Surrogate-model predictions

| formula | symmetry | case | functional | binding energy (positive if they attract) (Fermi level at the host's own trapped hole's level) [eV] |
|---|---|---|---|---|
| monoclinic HfO2 | P2_1/c | Cd–Na complex (Cd_Hf–Na_Hf) | ML-hybrid DFT (HSE06) | 0.5 |